Predictions of a model fitted to DFT for known or invented materials:

monolayer GaS contacted by Ag(100)
functional: ML-r2SCAN+rVV10
rigid work of separation: 0.5 J/m²

monolayer h-BN contacted by VS₂
functional: ML-r2SCAN+rVV10
rigid work of separation: 0.3 J/m²

monolayer GaTe contacted by Tl(10-10)
functional: ML-r2SCAN+rVV10
rigid work of separation: 0.3 J/m²

monolayer WSSe (S side down) on Al(110)
functional: ML-r2SCAN+rVV10
rigid work of separation: 0.6 J/m²

monolayer antimonene contacted by Au(111)
functional: ML-r2SCAN+rVV10
rigid work of separation: 0.9 J/m²

monolayer arsenene on HfN(100)
functional: ML-r2SCAN+rVV10
rigid work of separation: 1.7 J/m²

monolayer PtSe₂ contacted by Ti(0001)
functional: ML-r2SCAN+rVV10
rigid work of separation: 3.9 J/m²

monolayer GeS contacted by CoSi₂(111)
functional: ML-r2SCAN+rVV10
rigid work of separation: 1.2 J/m²

monolayer MoTe2 on Al(111)
functional: ML-r2SCAN+rVV10
rigid work of separation: 0.4 J/m²

monolayer BiOCl contacted by TaN(100)
functional: ML-r2SCAN+rVV10
rigid work of separation: 1.2 J/m²

monolayer GaTe contacted by Nb(110)
functional: ML-r2SCAN+rVV10
rigid work of separation: 1.4 J/m²

monolayer BiOBr contacted by PtTe
functional: ML-r2SCAN+rVV10
rigid work of separation: 0.2 J/m²

monolayer h-BN contacted by IrTe₂
functional: ML-r2SCAN+rVV10
rigid work of separation: 0.2 J/m²

monolayer PdS2 on IrTe2
functional: ML-r2SCAN+rVV10
rigid work of separation: 0.3 J/m²

monolayer SnS₂ contacted by Ag(100)
functional: ML-r2SCAN+rVV10
rigid work of separation: 0.9 J/m²

monolayer MoSi₂N₄ contacted by Nb(110)
functional: ML-r2SCAN+rVV10
rigid work of separation: 0.5 J/m²

monolayer GaSe contacted by Sb(0001)
functional: ML-r2SCAN+rVV10
rigid work of separation: 0.2 J/m²

monolayer PdSe₂ contacted by NiAl(110)
functional: ML-r2SCAN+rVV10
rigid work of separation: 2.6 J/m²

monolayer HfSe₂ contacted by ZrC(100)
functional: ML-r2SCAN+rVV10
rigid work of separation: 0.7 J/m²

monolayer Sb₂Te₃ contacted by Ta(111)
functional: ML-r2SCAN+rVV10
rigid work of separation: 4.9 J/m²

monolayer ZrS₃ contacted by Pt(110)
functional: ML-r2SCAN+rVV10
rigid work of separation: 2.3 J/m²

monolayer phosphorene contacted by Ru(11-20)
functional: ML-r2SCAN+rVV10
rigid work of separation: 6.1 J/m²

monolayer MoSe₂ contacted by NiSi₂(111)
functional: ML-r2SCAN+rVV10
rigid work of separation: 0.4 J/m²

monolayer α-In₂Se₃ (octahedral In down) contacted by Mg(0001)
functional: ML-r2SCAN+rVV10
rigid work of separation: 3.4 J/m²

monolayer MoSe₂ contacted by CoSi₂(111)
functional: ML-r2SCAN+rVV10
rigid work of separation: 0.4 J/m²

monolayer GaS contacted by MoSi₂(110)
functional: ML-r2SCAN+rVV10
rigid work of separation: 0.6 J/m²

monolayer MoSi₂N₄ contacted by Mo(110)
functional: ML-r2SCAN+rVV10
rigid work of separation: 0.9 J/m²

monolayer α-In₂Se₃ (tetrahedral In down) contacted by NiSi₂(110)
functional: ML-r2SCAN+rVV10
rigid work of separation: 0.3 J/m²

monolayer InSe contacted by Cu(110)
functional: ML-r2SCAN+rVV10
rigid work of separation: 0.9 J/m²

monolayer PtSe₂ contacted by Sn(101)
functional: ML-r2SCAN+rVV10
rigid work of separation: 0.5 J/m²

monolayer SnSe2 on Ir(110)
functional: ML-r2SCAN+rVV10
rigid work of separation: 4.9 J/m²

monolayer PtSe₂ contacted by Cr(110)
functional: ML-r2SCAN+rVV10
rigid work of separation: 2.2 J/m²